Q: What does ML-r2SCAN+rVV10 with HSE06 band edges give for Ba2ZnN2(110) (I4/mmm) grown on InGaP2(112) (P-4m2) [zincblende (110)]?
A: The valence offset (film less substrate) is -0.36 eV.